* TaAl3 on GaN(10-10): ML-r2SCAN interfacial energy 0.9 J/m2
* CaSe [Fm-3m], Ho on Ca's site: ML-r2SCAN+rVV10 with HSE06 band edges (remark: further charges may be stable; 4f levels left out) (+1/0) defect level above the top of the valence band 3.0 eV
* rhombohedral Cu₈Ag₃Pd [#166], (11-23) facet: an ML model of the study of adsorption in HSE06+D4 (starting from r2SCAN's structures) ΔE_ads(OH) at the HSE06-D4 level -0.1 eV
* RhGeTe [Pbca], interstitial Ba: ML-r2SCAN with HSE06 band edges (remark: further charges may be stable) (+1/0) defect level above the top of the valence band 0.7 eV
* ZnGeN₂(010) on a SnO₂(100) substrate: ML-r2SCAN+rVV10 with HSE06 band edges valence band offset (film relative to the substrate) 1.4 eV
* CaBe2P2 [P-3m1]: ML-r2SCAN electronic contribution to the dielectric constant 9
* hexagonal Pd₂HfGa [#194], (10-16) facet: ML-r2SCAN γ_surf 1.8 J/m2
* cubic CaTh₃P₄ [#221]: ML-r2SCAN E_form -1.7 eV per atom
* melt-quenched amorphous Mg-P-O (cation ratio Mg:P = 65:35): ML-r2SCAN with HSE06's shift (remark: a learned potential made the glass; this method failed a lab check) estimated Eg (Tauc) 6.1 eV
* orthorhombic ZnSnBi₂Sb₂S₈ [#43]: ML-r2SCAN+rVV10, quasi-harmonic to first order r²SCAN orientation-averaged coefficient of linear thermal expansion at 300 K 14 ×10⁻⁶ K⁻¹
* rhombohedral Ba₇Pd₈O₂₄ [#155], (10-11) facet: ML-r2SCAN+rVV10 γ_surf 1.1 J/m2
* Cu3In [Pm-3m], (221) surface: ML-r2SCAN+rVV10 work function Φ 4.5 eV
* hexagonal Hf₃GeAs₂ [#194], neutral Ge monovacancy (V(Ge)), Ge-rich: ML-r2SCAN formation enthalpy 2.8 eV
* ZnO(000-1) contacted by RuAl: ML-r2SCAN interfacial energy -0.9 J/m2
* triclinic CuZr₇O₁₆ [#1], interstitial O (Oᵢ) diffusion, path: the easiest: ML-HSE06 on a learned potential's paths diffusion barrier 1.2 eV
* cubic BAs [#216], B monovacancy (V(B)): ML-HSE06 (remark: further charges may be stable) (0/-1) defect level above the top of the valence band 0.7 eV